Q: What does ML-r²SCAN give for NdLuSe2S2F18 (space group Pnnm)?
A: The elastic stiffness C12 is 15 GPa.

Task: estimate the ML-r²SCAN + SOC result for CdCs8P8Sr7 (space group C2, #5).
Answer: conduction-band spin-splitting coefficient α 0.0735 eV Å

Q: What does ML-r²SCAN+rVV10 give for S2Se2SnZr (space group Pmn2_1, #31)?
A: The vibrational Helmholtz free energy at 50 K is 30.3 meV/atom.

Q: What does ML-r²SCAN+rVV10 give for BiGaSn2 (space group R3m, #160)?
A: The maximum Drude plasma frequency is 7.66 eV.

Q: What does ML-r²SCAN give for Pd6SiZn5 (space group Immm, #71)?
A: The σ_abs/V for a small spherical nanoparticle in water at λ = 700–1350 nm is 3.77 μm²/μm³.

Task: estimate the ML-r²SCAN+U shifted to the HSE06 gap result for KCr(PO4)Br (space group Pna21).
Answer: estimated optical absorption onset relative to Eg 0.099 eV

Q: What does ML-r²SCAN give for Fe4PdRh5 (space group P4/mmm, #123)?
A: The net magnetization is 1.641 T.

Task: estimate the ML-r²SCAN result for dipotassium sulfate (space group Pbcn, #60).
Answer: estimated band gap volume deformation potential -5.66 eV

Task: estimate the ML-r²SCAN result for K2Si4O9 (space group P-1) (at 300 K).
Answer: tunnelling contribution as a percentage of thermal conductivity 37.3

Task: estimate the ML-r²SCAN+rVV10 result for KLaSe4Si (space group P2_1, #4).
Answer: dE_g/dP -102 meV/GPa

Q: What does ML-r²SCAN give for Ag2In2Sr2Zn7 (space group R-3m, #166)?
A: The reflectance at a wavelength of 650 nm is 71.3 %.

Task: estimate the ML-r²SCAN result for MoPRu (space group P-62m, #189).
Answer: speed of longitudinal sound waves 6.96 km s⁻¹

Q: What does ML-r²SCAN and r²SCAN+rVV10 give for Cd2Hg3S3Te2 (space group Pca2_1, #29)?
A: The highest polar LO phonon frequency is 294 cm^-1.

Task: estimate the ML-r²SCAN+rVV10 result for a BaMg2Bi2(10-11) (P-3m1)/CuAlTe2(110) (I-42d) stack.
Answer: potential step due to the interface dipole -1.01 eV

Task: estimate the ML-r²SCAN result for Ba2CuS2Se2Zn (space group P3m1, #156).
Answer: vibrational Helmholtz free energy at 50 K 24.3 meV/atom

Q: What does ML-r²SCAN give for BeS2Zn (space group Pna2_1, #33) (at 300 kelvin)?
A: The tunnelling contribution as a percentage of thermal conductivity is 0.9.

Task: estimate the ML-r²SCAN result for Ni5PdS8 (space group F-43m).
Answer: reflectivity at the dip wavelength 45.7 %

Task: estimate the ML-r²SCAN result for Al3La2Si2 (space group C2/m, #12).
Answer: Poisson coefficient 0.213

Q: What does ML-r²SCAN give for CeGeMn (space group P4/nmm, #129)?
A: The imaginary dielectric function ε2 (interband only) at 0.75 eV is 24.2.

Task: estimate the ML-r²SCAN result for SnRhSb2 (space group P-3m1).
Answer: elastic stiffness C13 57 GPa

Task: estimate the ML-r²SCAN result for NaSrGaSi2O7 (space group R3).
Answer: average energy of the polar longitudinal-optic modes 53.2 meV

Task: estimate the ML-HSE06 result for BCl3H3Sc (space group P-1, #2).
Answer: reflectance in the transparent region below the gap 0.071

Q: What does ML-r²SCAN give for Y3AsS2 (space group Immm)?
A: The reflectance at a wavelength of 450 nm is 15.2 %.

Task: estimate the ML-r²SCAN result for Ga4MgNi (space group F-43m, #216).
Answer: transverse speed of sound 2.27 km s⁻¹

Task: estimate the ML-r²SCAN+U and HSE06 result for CrIO3 (space group Pnma, #62).
Answer: sum of infrared (IR) band intensities 3864 km/mol

Q: What does ML-HSE06 give for As4In2O17Sr2Ti (space group P1, #1)?
A: The estimated minimum vertical gap between the valence and conduction bands is 4.74 eV.

Task: estimate the ML-r²SCAN result for CaBr2·6H2O (space group P321).
Answer: Debye temperature from the first moment of the phonon density of states 2032 K

Task: estimate the ML-r²SCAN+U+rVV10 result for AgFe2I8Rb (space group P-3, #147).
Answer: valence-band separation Ev1 − Ev2 within the VBM spin channel 0.003 eV

Task: estimate the ML-r²SCAN+U result for MnRh2S4 (space group Fd-3m, #227).
Answer: magnetic moment 0.000 μB/atom

Task: estimate the ML-r²SCAN result for PdPtY2 (space group Pmn2_1, #31).
Answer: σ_abs/V for a small spherical nanoparticle in water at λ = 700–1350 nm 6.82 μm²/μm³

Task: estimate the ML-r²SCAN result for CaO6Pb2U (space group P2_1/c, #14).
Answer: estimated direct gap Eg,dir with spin-orbit coupling included 1.60 eV

Task: estimate the ML-r²SCAN result for Cl2F4IrRb2 (space group I4/mmm, #139).
Answer: me* along c 14.3 m_e